Compound  Functional  Remark  Result
Fm-3m ZrO2(111) on C2/c BiVO4(110)  ML-r2SCAN+rVV10  this method failed a lab check  work of separation 0.8 J/m2
1L-ZrS2 supported on Ni(111)  ML-r2SCAN+rVV10 with HSE06 band edges  this method failed a lab check  Schottky barrier Φn 0.5 eV
1L-ZrNCl supported on Sn(101)  ML-r2SCAN+rVV10 with HSE06 band edges  this method failed a lab check  Schottky barrier Φn 0.2 eV
interface between Er3Si5 and GaN(10-10)  ML-DFT (r2SCAN)  -  interfacial energy σ 0.1 J/m2